LuSc3O6 (R-3m), (10-11) surface; ML-r²SCAN+D4; surface energy γ: 1.29 J/m^2
CsCuF3 (C2221), (011) surface, from the bulk band edges; ML-HSE06; ionization energy: 7.17 eV
P-3m1 CaI2(0001) on P-3m1 La2O3(0001); ML-r²SCAN+rVV10 with HSE06 band edges; VBM of CaI2 relative to La2O3: -0.69 eV
melt-quenched amorphous As0.67S0.33; ML-r²SCAN+rVV10 (remark: a learned potential made the glass); density ρ: 3.83 g/cm^3
TiSn2GeO8 (I4/mmm, no. 139), v(Sn) defect; ML-r²SCAN with HSE06 band edges (remark: further charges may be stable); (+/0) defect level above the top of the valence band: 1.19 eV
PdS2 monolayer/graphite interface; ML-r²SCAN+rVV10; work per unit area to rigidly separate the interface: 0.31 J/m^2
Mo4V3B4C4 (Immm, no. 71); ML-PBEsol; G: 216 GPa
ScMg2Au4Al (R-3m, no. 166); ML-r²SCAN; ΔE_f: -0.62 eV atom⁻¹
Cd5Be11Ga2Te18 (P1, no. 1); ML-HSEsol; ΔE_f: -0.43 eV atom⁻¹
Ca2Co12P7 (P-6, no. 174); ML-r²SCAN; ρ(300 K): 117 micro-ohm cm
melt-quenched amorphous C0.89B0.09Si0.02 (2.049 g/cc); ML-r²SCAN+rVV10 (remark: a learned potential made the glass); Young modulus: 226 GPa
ordered Sr0.5Ca0.5Ni5 (Pmmm, no. 47); ML-r²SCAN; ΔE_f: -0.03 eV atom⁻¹
SrLu2S4 (Pnma, no. 62), (100)-oriented surface; ML-r²SCAN; ionization energy: 4.88 eV
HfNi2Ga/AlGaN2(10-10) Schottky contact; ML-r²SCAN; interfacial energy σ: 0.76 J/m^2
melt-quenched amorphous Ge0.12Sb0.23Se0.65; ML-r²SCAN+D3 (remark: a learned potential made the glass); per-atom formation energy: -0.17 eV atom⁻¹
CdPtSi2 (Fm-3m), (210) surface; ML-r²SCAN; work function: 4.39 eV
RaMoO3 (Pm-3m, no. 221), (210)-oriented surface; ML-PBEsol; surface energy γ: 1.41 J/m^2
dibarium trisilicate (P2_1/c, no. 14), F(O) defect; ML-r²SCAN with HSE06 band edges (remark: further charges may be stable); (+/0) defect level above the top of the valence band: 4.94 eV
YLi8Ga7Te8S8 (P1, no. 1); ML-HSEsol; predicted band-gap energy: 2.91 eV
VRuP (Pnma, no. 62), (011)-oriented surface; ML-r²SCAN; surface energy γ: 2.25 J/m^2
melt-quenched amorphous SiYLaZrOxNy (Si:Y:La:Zr = 51:24:17:8, O:N = 80:20); ML-r²SCAN+rVV10 (remark: a learned potential made the glass); density ρ: 4.30 g/cm^3
Sn2PdW3O12 (P2/c, no. 13), temperature: 300; ML-r²SCAN; Tr(κ_L)/3 of the isotopically pure material at 300 K (BTE, r2SCAN functional): 2.23 W/m·K
a-Al2O3 covered by largely disordered Ca3Sc; ML-r²SCAN (remark: a learned potential made the glass); unrelaxed W_ad: 3.64 J/m^2
Sn2OZn2Se5 (P6_3/mmc, no. 194), temperature: 300; ML-r²SCAN+rVV10; Tr(κ_L)/3 of the isotopically pure material at 300 K (BTE, r2SCAN functional): 4.6 W/m·K